# Properties predicted by machine learning for possibly hypothetical materials (not first-principles results)

[ML-PBEsol] KPd2Te2 (space group I4/mmm): formation energy = -0.51 eV/atom